Surrogate-model predictions

hexagonal Cr$_2$AlC(10-10)/trigonal Ge$_2$Sb$_2$Te$_5$(0001) stack by estimated r2SCAN+rVV10 (remark: this method failed a lab check: work of separation) → interfacial work of separation 0.8 J m-2
Td-WTe$_2$(001)/cubic Li$_2$S(111) stack by estimated r2SCAN+rVV10 (remark: this method failed a lab check: work of separation) → interfacial work of separation 0.3 J m-2
monoclinic MoO$_2$(100)/hexagonal Hf$_3$Al$_3$C$_5$(0001) stack by estimated r2SCAN+rVV10 → interfacial work of separation 2.9 J m-2
cubic Sc$_3$InN(100)/orthorhombic CaBr$_2$(010) stack by estimated r2SCAN+rVV10 (remark: this method failed a lab check: work of separation) → interfacial work of separation 0.6 J m-2
Pm-3m PdCu3(111) on P63/mmc NiAs(10-10) by estimated r2SCAN+rVV10 → interfacial work of separation 2.2 J m-2
P63/mmc Ti(0001) on Im-3m Mo(100) by estimated r2SCAN+rVV10 → interfacial work of separation 5.3 J m-2
P6422 TaSi2(0001) on P63/mmc Hf(0001) by estimated r2SCAN+rVV10 → interfacial work of separation 4.6 J m-2
SnSe(100) (Pnma)/monoclinic Lu$_2$SiO$_5$(20-1) stack by estimated r2SCAN+rVV10 → interfacial work of separation 0.5 J m-2
P-6m2 WC(10-10) on Fm-3m Co2MnSi(110) by estimated r2SCAN+rVV10 → interfacial work of separation 4.3 J m-2
hexagonal CuS(0001)/tetragonal TeO$_2$(110) stack by estimated r2SCAN+rVV10 (remark: this method failed a lab check: work of separation) → interfacial work of separation 0.6 J m-2
Cmcm SrSn(111) on Pnma CaTiO3(100) by estimated r2SCAN+rVV10 (remark: this method failed a lab check: work of separation) → interfacial work of separation 1.2 J m-2
TiSi$_2$(001) (Fddd)/cubic LaCd(111) stack by estimated r2SCAN+rVV10 → interfacial work of separation 2.2 J m-2
body-centered tetragonal In(101)/rhombohedral GeSb$_2$Te$_4$(0001) stack by estimated r2SCAN+rVV10 (remark: this method failed a lab check: work of separation) → interfacial work of separation 0.5 J m-2
orthorhombic PdGe(101)/α-V$_3$S(110) stack by estimated r2SCAN+rVV10 → interfacial work of separation 2.7 J m-2
trigonal Ni$_2$In$_3$(01-11)/orthorhombic FeAl$_3$Si$_2$(001) stack by estimated r2SCAN+rVV10 → interfacial work of separation 2.4 J m-2
Ta-ended Ta$_2$B(001)/Hf(0001) interface by estimated r2SCAN+rVV10 (remark: this method has passed no lab check, and failed one on pairs that react) → interfacial work of separation 4.1 J m-2
P63/mmc TaS2(0001) on R-3c TeO3(11-20) by estimated r2SCAN+rVV10 (remark: this method failed a lab check: work of separation) → interfacial work of separation 1 J m-2
cubic LaRu$_2$(111)/cubic HfB$_{12}$(111) stack by estimated r2SCAN+rVV10 → interfacial work of separation 5 J m-2
P4/mbm YB4(100) on P63/mmc Ti2AlC(0001) by estimated r2SCAN+rVV10 → interfacial work of separation 3.1 J m-2
tetragonal Cu$_2$CdGeSe$_4$(001)/tetragonal ThOTe(001) stack by estimated r2SCAN+rVV10 → interfacial work of separation 0.5 J m-2
cubic NdSe(100)/C15 MgCu$_2$(111) stack by estimated r2SCAN+rVV10 → interfacial work of separation 1.7 J m-2
trigonal CaMg$_2$As$_2$(0001)/tetragonal GeO$_2$(101) stack by estimated r2SCAN+rVV10 → interfacial work of separation 1 J m-2
tetragonal zirconia-structured ZrO$_2$(001)/Li(110) interface by estimated r2SCAN+rVV10 (remark: this method failed a lab check: a work of adhesion's change between two substrates) → interfacial work of separation 1.4 J m-2
Pm-3m SrMg(110) on Pm-3m RbAu(100) by estimated r2SCAN+rVV10 (remark: this method failed a lab check: work of separation) → interfacial work of separation 1.1 J m-2